Neural-network predictions for real and hypothetical materials (not first-principles results):

ML-r²SCAN predicts that a trirutile zinc tantalate(201) slab (from the bulk band edges) has an ionization energy of 7.59 eV.
ML-r²SCAN predicts that ScPt on ZnTe(110) has an interface energy of 0.28 J/m².
ML-HSE06 gives Fr3Tl3CrFeBr11 in P1, #1 an estimated band gap of 2.46 eV.
ML-r²SCAN predicts that the AlC–HfO2 interface, with 7 O/nm² at the interface (remark: a learned potential made the glass) has a unrelaxed work of separation of 3.21 J/m².